Estimated by a model fitted to DFT

ML-HSE06 predicts that interstitial O next to interstitial vanadium (V, which isn't a vacancy) in diamond cubic Si (space group Fd-3m) has a binding energy (positive if they attract) (O_i(0) + vanadium_i(+1) → O_i–vanadium_i(+1)) of 0.79 eV.